Learned estimates of DFT results for real and hypothetical materials (not first-principles results)

LaGa0.75Sc0.25O3/Ba0.5Pb0.5TiO3 heterojunction, coherently strained to (001)-oriented SrTiO3 by an ML model of a dielectric-dependent hybrid + SOC (remark: this method failed a lab check) → VBO (LaGa0.75Sc0.25O3 − Ba0.5Pb0.5TiO3) -1.1 eV
K0.5Na0.5NbO3/AgTaO3 heterojunction, coherently strained to (001)-oriented KTaO3 by an ML model of a dielectric-dependent hybrid + SOC (remark: this method failed a lab check) → VBO (K0.5Na0.5NbO3 − AgTaO3) -0.4 eV
Ba0.5Sr0.5Hf0.5Sn0.5O3/NaSbO3 heterojunction, coherently strained to (001)-oriented PrScO3 by an ML model of a dielectric-dependent hybrid + SOC (remark: this method failed a lab check) → VBO (Ba0.5Sr0.5Hf0.5Sn0.5O3 − NaSbO3) -0.1 eV
AgTaO3/SrHf0.5Sn0.5O3 heterojunction, coherently strained to (001)-oriented K0.5Ag0.5TaO3 by an ML model of a dielectric-dependent hybrid + SOC (remark: this method failed a lab check) → VBO (AgTaO3 − SrHf0.5Sn0.5O3) 1.2 eV
β-Al1.25In0.25Ga0.5O3/β-Al0.75In0.25GaO3 heterojunction, coherently strained to (010)-oriented β-Al0.5Ga1.5O3 by an ML model of a dielectric-dependent hybrid + SOC (remark: this method failed a lab check) → VBO (β-Al1.25In0.25Ga0.5O3 − β-Al0.75In0.25GaO3) -0.2 eV
BaSnO3/YInO3 heterojunction, coherently strained to (001)-oriented KTa0.5Nb0.5O3 by an ML model of a dielectric-dependent hybrid + SOC (remark: this method failed a lab check) → VBO (BaSnO3 − YInO3) -0.8 eV
Ba0.5Pb0.5TiO3/KNbO3 heterojunction, coherently strained to (001)-oriented SrSnO3 by an ML model of a dielectric-dependent hybrid + SOC (remark: this method failed a lab check) → VBO (Ba0.5Pb0.5TiO3 − KNbO3) 0.6 eV
Sr0.5Pb0.5Zr0.5Sn0.5O3/AgNbO3 heterojunction, coherently strained to (001)-oriented KNbO3 by an ML model of a dielectric-dependent hybrid + SOC (remark: this method failed a lab check) → VBO (Sr0.5Pb0.5Zr0.5Sn0.5O3 − AgNbO3) -0.1 eV
K0.5Na0.5TaO3/SrTi0.75Ge0.25O3 heterojunction, coherently strained to (001)-oriented SrTiO3 by an ML model of a dielectric-dependent hybrid + SOC (remark: this method failed a lab check) → VBO (K0.5Na0.5TaO3 − SrTi0.75Ge0.25O3) -0.4 eV
β-Al0.5In0.5GaO3/β-Al0.5In0.25Ga1.25O3 on β-Al0.75Ga1.25O3(−201) by an ML model of a dielectric-dependent hybrid + SOC (remark: this method failed a lab check) → VBO (β-Al0.5In0.5GaO3 − β-Al0.5In0.25Ga1.25O3) 0.3 eV
β-Al1.25In0.25Ga0.5O3/β-AlIn0.25Ga0.75O3 heterojunction, coherently strained to (010)-oriented β-Ga2O3 by an ML model of a dielectric-dependent hybrid + SOC (remark: this method failed a lab check) → VBO (β-Al1.25In0.25Ga0.5O3 − β-AlIn0.25Ga0.75O3) -0.1 eV
β-Al0.25In0.25Ga1.5O3/β-Al1.25Ga0.75O3 on β-Al0.75Ga1.25O3(010) by an ML model of a dielectric-dependent hybrid + SOC (remark: this method failed a lab check) → VBO (β-Al0.25In0.25Ga1.5O3 − β-Al1.25Ga0.75O3) 0.1 eV